# Estimates from a network trained on simulations for materials that may not exist

We ran ML-r2SCAN with HSE06 band edges on a NbRh/diamond(001) Schottky contact (remark: this method failed a lab check) and found that its hole Schottky barrier is 1.25 eV.
When Ba2RhPt3Sb4 in P-4m2 is calculated with ML-DFT (r2SCAN), the absorption cross section per particle volume (C_abs/V) for a small sphere immersed in water, 700 to 1350 nm is 7.80 μm²/μm³.
We ran ML-DFT (r2SCAN) on triclinic Na₄SeO₂N₂ in P1̄ and found that its predicted volume deformation potential of the minimum direct band gap is -2.64 eV.
We ran ML-DFT (r2SCAN) on Hf2NiSi in P21/m and found that its interband imaginary permittivity ε″ at 2 eV is 14.0.
We ran ML-DFT (r2SCAN) on Fe3Co3Be2 in Pmmm and found that its longitudinal sound velocity is 6.57 km s⁻¹.
We ran ML-r2SCAN+rVV10 on cubic Mo₃Ge(100) deposited on bcc K(111) and found that its shortest interatomic distance across the interface is 3.20 Å.
When trigonal CoNb₄Se₈ in P3m1 is calculated with ML-DFT (r2SCAN), the E_ZPE is 32.6 meV atom⁻¹.
We ran ML-DFT (r2SCAN) on ZrNiAgAl in F-43m and found that its real part of the relative permittivity at 633 nm is 5.0.
We ran ML-DFT (r2SCAN) on tetragonal Al₆Zn₇Ag₇PPt in I4mm and found that its smallest principal plasma frequency is 3.94 eV.
When tetragonal SrZnAuAl₂ in I4mm is calculated with ML-DFT (r2SCAN), the elastic stiffness constant C11 is 127 GPa.
We ran ML-HSE06+D3 on tetragonal NaY₁₅Cu₆Te₂₁Se₄ in P4̄m2 and found that its net spin moment is 0.000 μB/atom.
We ran ML-r2SCAN+rVV10 shifted to the HSE06 gap on triclinic Zn₈H₈Br₂CdN₂S₂ in P1̄ and found that its Abbe number Vd is 18.6.